Throughout this document, values are a machine-learned model's estimates of what the named functional would produce, not calculations or measurements. Some random noise has been added.

This section concerns Na substituting for Si and a single Al interstitial side by side in Si (Fd-3m), whose pair binding energy (energy of the isolated neutral defects minus that of the neutral pair) in ML-predicted HSE06 is 4.43 eV.
For the neutral-state binding energy for substitutional Nb on the Ge site and the Cr_i defect in adjacent positions in the germanium lattice, the ML-predicted HSE06 value is 1.8 eV.
Evaluating the binding energy (energy released when two neutral defects form a neutral pair) for the 1NN complex of the Mn_Si substitutional defect with Br occupying one Ge site in SiGe, ordered as zinc blende (the real alloy is random) with ML-predicted HSE06 gives 2.3 eV.
In ML-predicted HSE06, the binding energy (cost of moving the two defects far apart, all species neutral) associated with the S-on-Si substitution with the F interstitial as its nearest neighbour in silicon is 1.99 eV.
The table lists the ML-predicted HSE06 neutral-pair binding energy (positive when the pair is more stable than its separate neutral parts) for the first-neighbour pair formed by the Hf-on-Ge substitution and substitutional Nb on the Si site in SiGe, ordered as zinc blende (the real alloy is random) as 2.24 eV.
For the neutral complex binding energy for a vacancy left by a missing Ge atom and substitutional Ni on the Si site in adjacent positions in the SiGe (F-43m) lattice, the ML-predicted HSE06 value is about 1.4 eV.
